Predictions of a model fitted to DFT for real and hypothetical materials:

Within ML-r²SCAN+U+rVV10, PF4 [C2/c] is found to have a Young's modulus of 15.8 GPa.
Ca11Mn3MoO16 [Cmce] was studied in ML-r²SCAN+U, where its Young's modulus equals 184 GPa.
CaPtSeO6 [P312] was studied in ML-r²SCAN, where its Young's modulus equals 158 GPa.
Within ML-r²SCAN, Mn3Pd4Ge [I4/mmm] is found to have a Young's modulus of 135 GPa.